Values estimated by a neural network for known or invented materials

Q: What does ML-r2SCAN give for YRhPtCu [Pmmm]?
A: The cohesion energy calculated with SO coupling is 5.27 eV/atom.

Task: estimate the ML-r2SCAN result for Y2Pd3Al5 [Cmc2_1].
Answer: cohesion energy calculated with SO coupling 4.63 eV/atom

Task: estimate the ML-r2SCAN result for Co2NbAl [P4/mmm].
Answer: cohesion energy calculated with SO coupling 5.14 eV/atom

Q: What does ML-r2SCAN give for Sr6Fe2B3Ru2Pt4 [P2_1/m]?
A: The cohesion energy calculated with SO coupling is 4.65 eV/atom.

Task: estimate the ML-r²SCAN+rVV10 result for thallium tetrachlorogallate [Pnma].
Answer: cohesion energy calculated with SO coupling 3.00 eV/atom

Q: What does ML-r2SCAN give for Pt2HfTi [P63/mmc]?
A: The cohesion energy calculated with SO coupling is 6.35 eV/atom.

Q: What does ML-r2SCAN give for strontium orthotellurate [P2_1/c]?
A: The cohesion energy calculated with SO coupling is 5.01 eV/atom.

Q: What does ML-r2SCAN give for MnIrBi [I4/mmm]?
A: The cohesion energy calculated with SO coupling is 3.90 eV/atom.

Q: What does ML-r2SCAN give for Zr4MoRh5 [P4/mmm]?
A: The cohesion energy calculated with SO coupling is 6.18 eV/atom.

Q: What does ML-r2SCAN give for Y3Au2Cd2 [Cmmm]?
A: The cohesion energy calculated with SO coupling is 3.71 eV/atom.

Q: What does ML-r2SCAN give for Pt6Cu5Al [C2/m]?
A: The cohesion energy calculated with SO coupling is 4.86 eV/atom.

Task: estimate the ML-r2SCAN result for Sc6SbAs2Se3 [C2/m].
Answer: cohesion energy calculated with SO coupling 4.94 eV/atom

Task: estimate the ML-r2SCAN result for YRh6Sb4 [P-3].
Answer: cohesion energy calculated with SO coupling 4.77 eV/atom

Task: estimate the ML-r2SCAN result for CoAu3Rh4 [C2].
Answer: cohesion energy calculated with SO coupling 4.45 eV/atom

Task: estimate the ML-r2SCAN result for Ca3Ru2Zn9 [Immm].
Answer: cohesion energy calculated with SO coupling 2.45 eV/atom

Task: estimate the ML-r²SCAN+rVV10 result for CrSb2S4Cl [C2/m].
Answer: cohesion energy calculated with SO coupling 3.51 eV/atom

Task: estimate the ML-r2SCAN result for TiZr4N5 [I4/m].
Answer: cohesion energy calculated with SO coupling 7.02 eV/atom

Q: What does ML-r2SCAN give for Ca2ScPt4Ge3 [P-4m2]?
A: The cohesion energy calculated with SO coupling is 4.97 eV/atom.

Q: What does ML-r2SCAN give for YNbNi2Sb2 [Pmn21]?
A: The cohesion energy calculated with SO coupling is 4.74 eV/atom.

Task: estimate the ML-r²SCAN+rVV10 result for C2H10K4S2OPbBi4 [P-1].
Answer: cohesion energy calculated with SO coupling 2.96 eV/atom

Q: What does ML-r2SCAN give for CaZn4Ag8Pd5 [Cmmm]?
A: The cohesion energy calculated with SO coupling is 3.14 eV/atom.

Q: What does ML-r²SCAN+rVV10 give for Ti2VS6 [C2/m]?
A: The cohesion energy calculated with SO coupling is 5.01 eV/atom.

Task: estimate the ML-r²SCAN+rVV10 result for Ba8Sb5Cl [I-4].
Answer: cohesion energy calculated with SO coupling 3.83 eV/atom

Q: What does ML-r2SCAN give for SrNi2Au2 [P4/mbm]?
A: The cohesion energy calculated with SO coupling is 3.85 eV/atom.